Values estimated by a neural network for materials that may not exist (not simulated directly).

[ML-HSE06+SOC] GaAsSb (Sb fraction 0.625)/AlAsSb (Sb fraction 0.5) heterostructure (substrate: GaSb(001)) (remark: this method failed a lab check): hole barrier from the first layer into the second = 0.54 eV
[ML-r²SCAN] Hf₁₅MoGe₁₆ (#8): shear modulus = 66 GPa
[ML-r²SCAN+U] Ba₃Mn₃Se₂SO₁₈ (#149) (remark: without LO-TO splitting): highest zone-center phonon frequency = 835 cm-1
[ML-r²SCAN+rVV10 with HSE06 band edges] Rb₂Se₃(110) (Cmc2₁) grown on CuScSe₂(101) (I4̄2d): valence offset (film less substrate) = -0.12 eV
[ML-r²SCAN+rVV10] film of Rh(111) (Fm3̄m) on Al(100) (Fm3̄m) (remark: this method failed a lab check): work of separation = 5.22 J/m²
[ML-r²SCAN] Y₃AuO₆ (#148), neutral vacancy on the O sublattice, O-rich: formation energy = 2.98 eV
[ML-r²SCAN+rVV10] glassy SiGePOx (Si:Ge:P = 62:23:15) (remark: a learned potential made the glass): density = 2.62 g/cm³
[an ML model of the study of adsorption in HSE06+D4 (starting from r²SCAN's structures)] Sn₈Te₄Ir₃Pt₃ (#200), (321) surface: adsorption energy of O by HSE06+D4 = 0.92 eV